Surrogate-model predictions

With ML-predicted HSE06, we obtain for the Cr_i defect and Si on the Zn sublattice on neighbouring sites in crystalline InGaZnO4, with Ga and Zn ordered in rows (remark: shallow levels aren't counted) a transition level above valence band (+3/+2) of 1.91 eV. With surrogate HSE06, we obtain for the F_i defect as a nearest neighbour of Ga on the Cu sublattice in cuprite Cu2O (remark: shallow levels aren't counted) a 0/-1 level relative to the VBM of 1.79 eV. With ML-HSE06, we obtain for the F_i defect in the first coordination shell of a single Al atom replacing Sr in tetragonal SrTiO3 (space group I4/mcm) (remark: shallow levels aren't counted) a position of the +2/+1 level above the VBM of 0.44 eV. With ML-predicted HSE06, we obtain for a complex of K replacing an Al atom and Sc replacing an Al atom in 2H-AlN (remark: shallow levels aren't counted) a ε(-1/-2) referenced to the valence band edge of 1.98 eV. With surrogate HSE06, we obtain for a complex of the N interstitial and As substituting for Hf at nearest-neighbour separation in monoclinic HfO2 (remark: shallow levels aren't counted) a +2/0 level relative to the VBM of 2.24 eV. Calculations on a Sr atom occupying a Si site paired with a N atom at an interstitial site in diamond cubic Si (space group Fd-3m) with ML-HSE06 (remark: shallow levels aren't counted) yield a location of ε(0/-1) above the valence band edge of 0.81 eV. With estimated HSE06, we obtain for a vacant Si site immediately neighbouring Al substituting for Si in α-quartz SiO2 (space group P3221) (remark: shallow levels aren't counted) a -2/-3 thermodynamic level (from VBM) of 5.5 eV. With ML-predicted HSE06, we obtain for interstitial Li next to interstitial Mo in 2H-MoS2 (remark: shallow levels aren't counted) a +2/+1 thermodynamic level (from VBM) of 0.74 eV. With surrogate HSE06, we obtain for the Re-on-B substitution and a single Si atom replacing B on neighbouring sites in c-BN (remark: shallow levels aren't counted) a E(0/-1) − E_VBM of 5.13 eV. Calculations on a nearest-neighbor pair of interstitial Cl and a C_i interstitial in 4H-SiC with ML-HSE06 (remark: shallow levels aren't counted) yield a (+1/0) level measured from the valence band maximum of 2.01 eV. With ML-HSE06, we obtain for the Zr-on-Ga substitution and the N-on-As substitution on neighbouring sites in zinc-blende GaAs (remark: shallow levels aren't counted) a thermodynamic +1/0 level above the valence band of 1.2 eV. With ML-HSE06, we obtain for a nearest-neighbor pair of Sn in place of one Zr atom and substitutional Ag on the Zr sublattice in zircon, ZrSiO4 (remark: shallow levels aren't counted) a thermodynamic charge transition level (-1/-2) from the valence band of 1.73 eV. Calculations on the first-neighbour pair formed by substitutional In on the Zr site and Si on the Zr sublattice in monoclinic ZrO2 with ML-HSE06 (remark: shallow levels aren't counted) yield a position of the 0/-1 level above the VBM of 0.98 eV. Calculations on As on O's site next to Te on O's site in alpha-SnO (space group P4/nmm) with ML-HSE06 (remark: shallow levels aren't counted) yield a +2/+1 charge-state transition energy above the VBM of 0.1 eV. Calculations on N on O's site next to P on O's site in wurtzite ZnO with estimated HSE06 (remark: shallow levels aren't counted) yield a (+3/+2) level measured from the valence band maximum of 0.43 eV. Calculations on a vacancy of Ge next to interstitial Na in rutile GeO2 (space group P42/mnm) with surrogate HSE06 (remark: shallow levels aren't counted) yield a ε(-2/-3) above the valence band maximum of 1.54 eV. Calculations on the Ge_Al-Mn_i pair in alpha-Al2O3 (space group R-3c) with ML-HSE06 (remark: shallow levels aren't counted) yield a transition level above valence band (-1/-2) of 7.19 eV. With ML-HSE06, we obtain for the 1NN complex of one Li atom in an interstitial position with an interstitial Co atom in periclase (MgO) (remark: shallow levels aren't counted) a +2/+1 level, VBM-referenced of 4.96 eV. Calculations on a complex of one O atom in an interstitial position and one Y atom in place of a host Ca atom at nearest-neighbour separation in fluorite CaF2 with surrogate HSE06 (remark: shallow levels aren't counted) yield a thermodynamic +1/0 level above the valence band of 3.52 eV. Calculations on C replacing a Ga atom paired with F on the N site in wurtzite GaN (space group P63mc) with estimated HSE06 (remark: shallow levels aren't counted) yield a ε(+3/+1) above the valence band maximum of 1.98 eV. With ML-estimated HSE06, we obtain for a C_P substitution paired with substitutional Cu on the In sublattice in zinc-blende InP (remark: shallow levels aren't counted) a +2/0 level relative to the VBM of 0.11 eV. Calculations on Al on the Si site paired with an Al_Si substitution in β-Si3N4 with estimated HSE06 (remark: shallow levels aren't counted) yield a (+1/0) level measured from the valence band maximum of 0.02 eV. With ML-HSE06, we obtain for an interstitial Co atom next to a single Ta atom replacing Hf in HfZrO4 (space group Pc) (an ordered alloy) (remark: shallow levels aren't counted) a ε(+2/+1) above the valence band maximum of 4.01 eV. Calculations on the first-neighbour pair formed by N on the O sublattice and Li at a site normally held by In in bixbyite In2O3 with surrogate HSE06 (remark: shallow levels aren't counted) yield a transition level for +1/0 relative to the VBM of 2.4 eV.